Surrogate-model predictions

When the complex formed by a F atom occupying an O lattice site and a Ga atom occupying a Zr lattice site in HZO (HfZrO4) (space group Pc, monoclinic) (ordered mixed crystal) is calculated with ML-predicted HSE06 hybrid DFT, the binding energy (positive if they attract) (F_O(+1) + Ga_Zr(0) → F_O–Ga_Zr(+1)) is 0.26 eV.
When diffusion of interstitial Hf in aluminum nitride (AlN) (net charge +4) is calculated with surrogate r2SCAN meta-GGA, the migration barrier is 1.9 eV.
We ran surrogate HSE06 hybrid DFT on the complex formed by a missing O atom and Cu in an interstitial position in monoclinic hafnium oxide and found that its binding energy (positive if they attract) (v_O(-2) + Cu_i(-1) → v_O–Cu_i(-3)) is 1.47 eV.
When the complex formed by an O atom occupying a Si lattice site and a Zn atom occupying a Si lattice site in 4H-silicon carbide is calculated with estimated HSE06 hybrid DFT (remark: shallow levels aren't counted), the transition level above valence band (-1/-2) is 2.2 eV.